Machine-learning estimates (not calculations):

compound; symmetry; functional; E(VB) − E(VB−1) [eV]
BeK₄Sb₂; R3̄m, #166; ML-r2SCAN+rVV10; 0.001
YSr₂NaO₆; Fm3̄m, #225; ML-r2SCAN meta-GGA; 0.000